Estimates only: a machine-learned model predicted what each named method would give, and no value below is a calculation or measurement. Some random noise has been added.

The value we adopt for the ML-estimated DFT-HSE06 binding energy E_b for neutral defects (energy released on pairing) of a complex of antimony incorporated on the lanthanum sublattice and silver in an interstitial position in rhombohedral lanthanum aluminium oxide is 2.7 eV.
The entry for a nitrogen substitutional on antimony neighboring a chromium substitutional on gallium in gallium antimonide-I records the ML-estimated DFT-HSE06 binding energy (positive if they attract) (between neutral defects) as 1.2 eV.
The ML-estimated DFT-HSE06 value of the pair binding energy (neutral defects, > 0 is attractive) for a cobalt dopant on a zirconium site paired with a tantalum dopant on a silicon site (CoZr–TaSi) in zircon-type ZrSiO₄ is 5.3 eV.
If you need the pairwise binding energy for the 1NN complex of Si on the W sublattice with P at a site normally held by S in WS2 monolayer (remark: all defects neutral), ML-estimated DFT-HSE06 gives about 0.9 eV.
Turning to the Al interstitial adjacent to W-site Cu in 2H-WS2, the ML-estimated DFT-HSE06 E_bind for neutral pair from neutral constituents (positive = bound) amounts to 2.51 eV.
Our ML-estimated DFT-HSE06 estimate of the defect-defect binding energy for the N-on-Se substitution and Ag at a site normally held by W on neighbouring sites in WSe2 monolayer (remark: all defects neutral) is 0.7 eV.
Density functional theory with ML-estimated DFT-HSE06 puts the binding energy (positive if they attract) (between neutral defects) for a strontium-on-gallium substitution next to nitrogen at an interstitial site (Sr_Ga–N_i) in zinc-blende gallium monophosphide at about 1.24 eV.
The ML-estimated DFT-HSE06 number for the complex binding energy (isolated defects minus complex) for neutral pair from neutral constituents of a pair made of antimony at the zirconium position and silver at the zirconium position in ordered Hf0.5Zr0.5O2 (Pc, no. 7, ordered mixed crystal) is about 3.9 eV.
System: the vacancy–Al complex (V_Zn–Al_i) in zinc-blende ZnS; functional: ML-estimated DFT-HSE06; binding energy of the complex for neutral defects (isolated defects minus complex): 7.5 eV.
